Estimated by a model fitted to DFT

ML-predicted r²SCAN+rVV10 gives Ni(111) on a Ba₂ZnN₂(001) substrate (remark: this method failed a lab check: work of separation) a work of interfacial separation of 1.1 J m-2. ML-predicted r²SCAN+rVV10 predicts that Mo₂GaC(0001) on an IrO₂(110) substrate has a work of interfacial separation of 4.3 J m-2. ML-predicted r²SCAN+rVV10 predicts that Fd-3m C(100) on R-3m RbLaO2(10-14) has a work of interfacial separation of 1.2 J m-2. ML-predicted r²SCAN+rVV10 predicts that LuNiSb(110) on an AlP(110) substrate has a work of interfacial separation of 1.5 J m-2.